Output of a DFT surrogate for known or invented materials (not simulated directly)

| formula | theory | remark | material density [g cm⁻³] |
|---|---|---|---|
| amorphous Hf64B23Al13 oxynitride with 50% N | ML-r2SCAN+rVV10 | a learned potential made the glass | 7.97 |